Estimated by a model fitted to DFT

{"compound": "InGaZnO4", "space_group": "P2/m", "system": "La_Zn-Li_Ga complex, an ordered alloy", "method": "estimated HSE06", "fixed-charge binding energy for La_Zn(+1) + Li_Ga(-1) → La_Zn–Li_Ga(0) [eV]": 0.7}
{"compound": "zinc-blende SiGe", "space_group": "F-43m", "system": "substitutional Al on the Ge site and a single N atom replacing Ge on neighbouring sites, an ordered alloy", "method": "ML-estimated HSE06", "remark": "shallow levels aren't counted", "0/-1 ionization level above the VBM [eV]": 0.67}
{"compound": "4H-SiC", "system": "Mg replacing a Si atom paired with a Cr interstitial", "method": "ML-estimated HSE06", "E_B (neutral) [eV]": 4.46}
{"compound": "theta-Al2O3", "space_group": "C2/m", "system": "substitutional Zr on the Al site with Nb substituting for Al as its nearest neighbour", "method": "ML-predicted HSE06", "remark": "shallow levels aren't counted", "+1/0 charge-state transition energy above the VBM [eV]": 4.97}
{"compound": "sinoite (Si2N2O)", "system": "first-neighbour pair formed by one C atom in place of a host Si atom and Cu occupying one Si site", "method": "ML-predicted HSE06", "remark": "shallow levels aren't counted", "-3/-5 level, VBM-referenced [eV]": 6.53}
{"compound": "wurtzite AlN", "system": "P substituting for Al with the V_Al defect as its nearest neighbour", "method": "surrogate HSE06", "remark": "shallow levels aren't counted", "+1/0 level, VBM-referenced [eV]": 1.68}
{"compound": "hexagonal La2O3", "space_group": "P-3m1", "system": "first-neighbour pair formed by the Zr_La substitutional defect and Ti substituting for La", "method": "ML-HSE06", "complex binding energy, Ti_La(-1) + Zr_La(-1) → Ti_La–Zr_La(-2) [eV]": 0.28}
{"compound": "β-Si3N4", "system": "nearest-neighbour configuration of Zn occupying one Si site and Te at a site normally held by N", "method": "estimated HSE06", "neutral binding energy [eV]": 6.65}
{"compound": "zinc-blende ZnSe", "system": "substitutional Ga on the Se site with substitutional F on the Se site as its nearest neighbour", "method": "estimated HSE06", "pair binding energy for a Fermi level at mid-gap [eV]": 0.81}
{"compound": "germanium", "system": "extra O atom between lattice sites immediately neighbouring an extra C atom between lattice sites", "method": "estimated HSE06", "binding energy (positive if they attract) (between neutral defects) [eV]": 1.26}
{"compound": "alpha-quartz GeO2", "space_group": "P3121", "system": "Mo_Ge-Cl_i pair", "method": "surrogate HSE06", "remark": "shallow levels aren't counted", "ε(+2/+1) referenced to the valence band edge [eV]": 1.65}
{"compound": "baddeleyite-type HfO2", "system": "Ba_Hf-P_Hf complex", "method": "ML-predicted HSE06", "remark": "shallow levels aren't counted", "location of ε(-1/-3) above the valence band edge [eV]": 4.56}